Estimates from a network trained on simulations.

Cu2Mo2O5 in P2/m, No. 10 was studied in ML-DFT-HSE06, where its predicted band gap Eg equals 0.1 eV.
Ra2MgUO6 in Fm-3m, No. 225 was studied in ML-DFT-HSE06, where its predicted band gap Eg equals 3.9 eV.
Rb2NaIrCl6 in P-3m1, No. 164 was studied in ML-DD-r²SCANH with spin-orbit coupling, where its predicted band gap Eg equals 5.3 eV.
C7H10N2 in P21/c, No. 14 was studied in ML-DFT-HSE06, where its predicted band gap Eg equals 4.2 eV.
SrHgSn7O16 in R3, No. 146 was studied in ML-PBE0, where its predicted band gap Eg equals 3.5 eV.
Within ML-DFT-HSE06, Sr2Cu2BiSb in P-6m2, No. 187 is found to have a predicted band gap Eg of 0.2 eV.
Within ML-DFT-HSE06, K2SrSnCl6 in R3, No. 146 is found to have a predicted band gap Eg of 4.6 eV.
Within ML-DFT-HSE06, Zn4S5 in P21, No. 4 is found to have a predicted band gap Eg of 2.9 eV.